Values estimated by a neural network (not simulated directly).

When SrZr<sub>0.25</sub>Ge<sub>0.75</sub>O<sub>3</sub>/KNbO<sub>3</sub> (substrate: AgNbO<sub>3</sub>(001)) is calculated with an ML model of a dielectric-dependent hybrid + spin-orbit coupling (remark: this method failed a lab check), the E<sub>c</sub>(KNbO<sub>3</sub>) - E<sub>c</sub>(SrZr<sub>0.25</sub>Ge<sub>0.75</sub>O<sub>3</sub>) is -1.81 eV.